# Surrogate-model predictions for possibly hypothetical materials

| Compound | Space group | Theory | Bulk modulus K [GPa] |
|---|---|---|---|
| rhombohedral BeRb₄P₂ | R3̄m | ML-r2SCAN meta-GGA | 16.1 |